1. ZnInGaSe3S (P1): ML-HSE06 clamped-ion dielectric permittivity ε(∞) 6.11
2. sodium tetrahydroxyborate (NaB(OH)4) (P212121): ML-r2SCAN clamped-ion dielectric permittivity ε(∞) 2.26
3. LiTlFPO3 (C2): ML-HSE06 clamped-ion dielectric permittivity ε(∞) 2.84
4. Nb2SiO7 (F222): ML-r2SCAN ion-clamped dielectric constant (r²SCAN) 4.58
5. Sr6Hf5S16 (I4/mmm): ML-r²SCAN and r²SCAN+rVV10 clamped-ion dielectric permittivity ε(∞) 6.89
6. Bi3VO7 (P21): ML-HSE06 clamped-ion dielectric permittivity ε(∞) 4.83
7. Al2SnSe (I-42d): ML-r²SCAN and r²SCAN+rVV10 clamped-ion dielectric permittivity ε(∞) 10.6
8. BaNaBiTe3 (P-1): ML-r²SCAN and r²SCAN+rVV10 clamped-ion dielectric permittivity ε(∞) 9.3
9. Ga7As3O18 (P21/c): ML-HSE06 clamped-ion dielectric permittivity ε(∞) 3.64
10. CrW2O6 (Pmn21): ML-r²SCAN+U and HSE06 clamped-ion dielectric permittivity ε(∞) 8.2
11. CsHgAlSe3 (C2/c): ML-r2SCAN clamped-ion dielectric permittivity ε(∞) 5.15
12. Bi2YGaO6 (P21/c): ML-HSE06 clamped-ion dielectric permittivity ε(∞) 5.41
13. Ta3Ir4Al2Sb3 (P-43m): ML-r2SCAN ion-clamped dielectric constant (r²SCAN) 17.2
14. Sr6O3Se2S (C2/m): ML-HSE06 clamped-ion dielectric permittivity ε(∞) 4.07
15. CdYRhO4 (Imma): ML-HSE06 clamped-ion dielectric permittivity ε(∞) 4.58
16. Ba2YAsO6 (I4/m): ML-r2SCAN ion-clamped dielectric constant (r²SCAN) 4.07
17. ordered Ga0.25Al0.75P (P21/c): ML-r2SCAN ion-clamped dielectric constant (r²SCAN) 7.88
18. Ba2YMoO6 (P21/c): ML-HSE06 clamped-ion dielectric permittivity ε(∞) 4.71
19. BaMnO(BO3) (Pnma): ML-r²SCAN+U and HSE06 clamped-ion dielectric permittivity ε(∞) 3.65
20. CaNb2O6 (P-3): ML-HSE06, on the structure from r²SCAN electronic contribution to the relative permittivity at the HSE06 level 4.01
21. Ba2CaTaNi4O12 (P2): ML-PBEsol+U clamped-ion dielectric permittivity ε(∞) 10.0
22. LiCr(SO4)2 (C2/m): ML-HSE06 clamped-ion dielectric permittivity ε(∞) 2.80
23. RaCrF5 (C2/c): ML-r²SCAN+U and HSE06 clamped-ion dielectric permittivity ε(∞) 2.24
24. K2MgCl3F (Immm): ML-HSE06 clamped-ion dielectric permittivity ε(∞) 2.40
25. CuMnP2O7 (C2): ML-r²SCAN+U and HSE06 clamped-ion dielectric permittivity ε(∞) 3.27
26. C8H8O4W (Aea2): ML-HSE06 clamped-ion dielectric permittivity ε(∞) 2.87
27. Mg(NO3)2·2H2O (P21/c): ML-r²SCAN+U+rVV10 and HSE06 clamped-ion dielectric permittivity ε(∞) 2.34
28. Ba16O15S (Im-3m): ML-HSE06 clamped-ion dielectric permittivity ε(∞) 3.72
29. Bi9S12Br2Cl (C2/m): ML-HSE06 clamped-ion dielectric permittivity ε(∞) 9.1
30. RaPtO3 (Cmcm): ML-HSE06 clamped-ion dielectric permittivity ε(∞) 5.12
31. Ga2GeSe2S2 (P1): ML-HSE06 clamped-ion dielectric permittivity ε(∞) 6.91
32. Si(SeO3)2 (P-3): ML-PBE0 clamped-ion dielectric permittivity ε(∞) 3.11